Output of a DFT surrogate for known or invented materials:

## 33.6In2O3·26.4Al2O3·27.2SnO2·12.8ZnO glass
ML-r2SCAN+rVV10 results
remark: a learned potential made the glass
avg. CN of cations: 5.21

## trigonal Hf6Zr5S3N9 (P3)
ML-r2SCAN results
spectral reflectance R(λ) at 650 nm: 65.3 %

## Li8N2Se (I41md)
ML-r2SCAN results
average acoustic velocity: 4.67 km/s

## Cs2BeF4 (I-43m)
ML-r2SCAN results
Debye temperature θD from the average phonon frequency: 508 K

## orthorhombic intermetallic Fe9Cu (Cmmm)
ML-r2SCAN results
lateral contraction ratio ν: 0.340

## C15H10Ca3N5O2 (P-1)
ML-r2SCAN + SOC results
conduction-band spin splitting: 0.0 meV

## 52.4ZrO2·28.3SiO2·14.7HfO2·4.7Ta2O5 glass
ML-r2SCAN+rVV10 results
remark: a learned potential made the glass
avg. bond length: 2.012 Å

## EuAl2Cl8 (P2/c)
ML-r2SCAN+rVV10 shifted to the HSE06 gap results
optical absorption coefficient for vertical transitions at a wavelength of 589 nm: 0.0 per μm